- IrB2 in Pmmn: ML-DFT-r2SCAN G 98 GPa
- Cs<sub>2</sub>V<sub>4</sub>O<sub>9</sub> in No. 122: ML-r2SCAN+U G 20.2 GPa
- YIr on CdS(0001): ML-r2SCAN with HSE06 band edges (remark: this method failed a lab check) n-type SBH -0.30 eV
- CuMgOF2 in Pnnm: ML-DFT-r2SCAN G 54 GPa
- Ta<sub>8</sub>Nb<sub>2</sub>Au in No. 12: ML-DFT-r2SCAN predicted bandgap energy 0.00 eV
- ordered Cs<sub>0.25</sub>Rb<sub>0.75</sub>LuO<sub>2</sub> (0001) surface in No. 166: ML-DFT-r2SCAN VBM depth below vacuum 1.55 eV
- IrGe on AlGaN2(10-10): ML-r2SCAN with HSE06 band edges (remark: this method failed a lab check) n-type SBH 1.95 eV
- TlB<sub>7</sub>O<sub>8</sub>F<sub>8</sub> in No. 15: ML-r2SCAN and r2SCAN+rVV10 low-frequency dielectric constant 4.72